Estimates, from a fitted model

# ML-estimated average volume per atom [Å³]; ML-estimated Debye temperature [K]; ML-estimated formation enthalpy [eV per atom]
CsAl0.2Ga0.8Br4 is 37.3 114 -1.54
Ag2Al2O6Si is 13.11 392 -2.45
C4I4S is 27.0 129 0.34
tetragonal Fe2La2O (P4/mmm) is 20.1 246 -1.10
Dy3FeInS7 is 21.1 271 -1.70
Ca2N6Si2Sr3 is 15.60 422 -1.26
CuO3Pr is 11.41 431 -2.25
FeINaO4P is 16.24 316 -2.03
monoclinic MgH8C2Se2N2O4 (P2_1/c) is 13.02 265 -0.84
In2Sb2H16P4O7N2 is 12.32 257 -0.75
CeF10K5Na2 is 17.11 328 -3.32
Ce2CuH4N2O12 is 11.59 303 -1.52
BaCdI4 is 41.2 120 -1.37
trigonal CsNb2O8Sb (P-3) is 16.46 324 -2.43
Cr2Si2TiW is 13.36 535 -0.44
AsCrMg2O6 is 11.12 571 -2.42